Learned estimates of DFT results for real and hypothetical materials

FeB4 on Si(001) by ML-r2SCAN with HSE06 band edges (remark: this method failed a lab check) -> φBn 0.48 eV
LaSn3/InAlAs2(110) stack by ML-r2SCAN with HSE06 band edges (remark: this method failed a lab check) -> φBn 0.53 eV
Yb/3C-SiC(110) stack by ML-r2SCAN with HSE06 band edges (remark: this method failed a lab check) -> φBn 0.70 eV
PtBi/ZnO(10-10) stack by ML-r2SCAN with HSE06 band edges (remark: this method failed a lab check) -> φBn 0.16 eV
MgGa2/diamond(110) stack by ML-r2SCAN with HSE06 band edges (remark: this method failed a lab check) -> φBn 4.27 eV
VB2/BAs(001) stack by ML-r2SCAN with HSE06 band edges (remark: this method failed a lab check) -> φBn 1.23 eV
BaSi/β-Ga2O3(010) stack by ML-r2SCAN with HSE06 band edges (remark: this method failed a lab check) -> φBn 0.14 eV
AuIn2 on diamond(001) by ML-r2SCAN with HSE06 band edges (remark: this method failed a lab check) -> φBn 4.46 eV
ZrOs/β-Ga2O3(-201) stack by ML-r2SCAN with HSE06 band edges (remark: this method failed a lab check) -> φBn -0.23 eV
Pt2Ga3/GaSb(001) stack by ML-r2SCAN with HSE06 band edges (remark: this method failed a lab check) -> φBn 0.40 eV
ZrNi/Ge(111) stack by ML-r2SCAN with HSE06 band edges (remark: this method failed a lab check) -> φBn 0.44 eV
TiAl3/GaAs(001) stack by ML-r2SCAN with HSE06 band edges (remark: this method failed a lab check) -> φBn 0.44 eV